Estimates for ideal, clean interfaces

estimated r²SCAN+rVV10 predicts that monoclinic Cu6Sn5(100) on top of Cu3Au-type HfIr3(100) has a work per unit area to separate the interface into two free surfaces of 3.83 J/m2. estimated r²SCAN+rVV10 predicts that hexagonal Ho(0001) on top of Co2Si-type Ni2Ge(001) has a work per unit area to separate the interface into two free surfaces of 3.91 J/m2. estimated r²SCAN+rVV10 gives tetragonal FePd(001) on top of trigonal Si3N4(10-10) (remark: this method failed a lab check: work of separation) a work per unit area to separate the interface into two free surfaces of 3.7 J/m2. estimated r²SCAN+rVV10 predicts that tetragonal NbRu(101) on top of tetragonal MoO2(100) has a work per unit area to separate the interface into two free surfaces of 2.61 J/m2. estimated r²SCAN+rVV10 gives tetragonal TlSe(211) on top of tetragonal Na2HgO2(001) a work per unit area to separate the interface into two free surfaces of 0.34 J/m2. estimated r²SCAN+rVV10 predicts that hexagonal PtSb(10-10) on top of TiO2(100) (P42/mnm) (remark: this method failed a lab check: work of separation) has a work per unit area to separate the interface into two free surfaces of 0.33 J/m2. estimated r²SCAN+rVV10 gives P6/mmm YCu5(10-10) on Fm-3m Cu(111) a work per unit area to separate the interface into two free surfaces of 2.82 J/m2. estimated r²SCAN+rVV10 predicts that Im-3m Ir3Ge7(100) on I41/amd WB(001) has a work per unit area to separate the interface into two free surfaces of 2.52 J/m2. estimated r²SCAN+rVV10 predicts that rutile-type RuO2(110) on top of rhombohedral BiAlO3(11-20) (remark: this method failed a lab check: work of separation) has a work per unit area to separate the interface into two free surfaces of 1.09 J/m2. estimated r²SCAN+rVV10 predicts that hexagonal Nb5N6(10-10) on top of tetragonal InBi(001) has a work per unit area to separate the interface into two free surfaces of 1.6 J/m2. estimated r²SCAN+rVV10 predicts that B2 HoHg(110) on top of cubic LaH2(111) has a work per unit area to separate the interface into two free surfaces of 1.53 J/m2. estimated r²SCAN+rVV10 predicts that Fm-3m TaN(100) on Fd-3m YIr2(111) has a work per unit area to separate the interface into two free surfaces of 2.83 J/m2. estimated r²SCAN+rVV10 predicts that CsCl-type YAg(110) on top of tetragonal PtS(101) (remark: this method failed a lab check: work of separation) has a work per unit area to separate the interface into two free surfaces of 2.81 J/m2. estimated r²SCAN+rVV10 gives A15 W(100) on top of tetragonal MoO2(001) a work per unit area to separate the interface into two free surfaces of 4.58 J/m2. estimated r²SCAN+rVV10 predicts that trigonal SrMg2Sb2(0001) on top of trigonal CaO2H2(0001) has a work per unit area to separate the interface into two free surfaces of 0.58 J/m2. estimated r²SCAN+rVV10 gives tetragonal WB(001) on top of rhombohedral B(01-12) (remark: this method failed a lab check: work of separation) a work per unit area to separate the interface into two free surfaces of 3.27 J/m2.